Estimated by a model fitted to DFT

estimated r2SCAN+rVV10 gives RuB2(001) deposited on AlInN2(010) [wurtzite (10-10)] (remark: this method failed a lab check: work of separation) a work of separation of 2.62 J/m².
estimated r2SCAN+rVV10 gives Cu3Sn(001) deposited on LiF(100) (remark: this method failed a lab check: work of separation) a work of separation of 0.32 J/m².
estimated r2SCAN+rVV10 gives NiAl(111) deposited on ScTe(10-13) a work of separation of 2.69 J/m².
estimated r2SCAN+rVV10 predicts that Ta5Ge3(101) deposited on tetragonal MoO2(100) has a work of separation of 2.47 J/m².
estimated r2SCAN+rVV10 gives Fm-3m Rh(100) on P42/mnm IrO2(101) a work of separation of 3.4 J/m².
estimated r2SCAN+rVV10 gives P21/m Nb2Se3(10-1) on Cmmm Nb5B6(010) a work of separation of 2.32 J/m².
estimated r2SCAN+rVV10 predicts that NaI(100) deposited on RbCl(100) has a work of separation of 0.33 J/m².
estimated r2SCAN+rVV10 predicts that ZrW2(110) deposited on TaMoN(001) has a work of separation of 3.14 J/m².
estimated r2SCAN+rVV10 gives ZrW2(111) deposited on monoclinic MoO2(010) a work of separation of 4.78 J/m².
estimated r2SCAN+rVV10 gives K2Pt(111) deposited on Al4C3(0001) a work of separation of 0.46 J/m².
estimated r2SCAN+rVV10 gives YGe(010) deposited on YCuS2(100) (remark: this method failed a lab check: work of separation) a work of separation of 1.11 J/m².
estimated r2SCAN+rVV10 gives F-43m AgI(100) on I4/mmm Ca4As2O(001) a work of separation of 0.79 J/m².
estimated r2SCAN+rVV10 gives the zinc blende-type SiC(110)/Ca(001) interface (remark: this method failed its lab check) a work of separation of 2.18 J/m².
estimated r2SCAN+rVV10 predicts that Pm-3m NdHg(100) on Fm-3m Ir2P(110) has a work of separation of 3.78 J/m².
estimated r2SCAN+rVV10 predicts that YPd3(110) deposited on ZnGa2O4(110) (remark: this method failed a lab check: work of separation) has a work of separation of 2.32 J/m².
estimated r2SCAN+rVV10 gives RbYS2(0001) deposited on CaMg2Bi2(0001) a work of separation of 0.2 J/m².
estimated r2SCAN+rVV10 predicts that Fe3C(110) deposited on Ru(0001) has a work of separation of 4.96 J/m².
estimated r2SCAN+rVV10 predicts that Cu3Au(110) deposited on Cu(111) has a work of separation of 2.98 J/m².
estimated r2SCAN+rVV10 predicts that TiSi2(010) [Cmcm] deposited on RbCaF3(100) (remark: this method failed a lab check: work of separation) has a work of separation of 1.02 J/m².
estimated r2SCAN+rVV10 predicts that ScGe2(010) deposited on NdPt2(100) has a work of separation of 3.35 J/m².
estimated r2SCAN+rVV10 gives TaS2(0001) deposited on Ni3Se2(01-12) a work of separation of 0.34 J/m².
estimated r2SCAN+rVV10 gives Pm-3m FeNi3(111) on Pm-3m SrHg(111) a work of separation of 2.23 J/m².
estimated r2SCAN+rVV10 predicts that monoclinic MoO2(010) deposited on Li2CeP2(0001) (remark: this method failed a lab check: work of separation) has a work of separation of 0.87 J/m².
estimated r2SCAN+rVV10 predicts that Fm-3m HoS(100) on I4/mcm AgAuF4(100) (remark: this method failed a lab check: work of separation) has a work of separation of 3.58 J/m².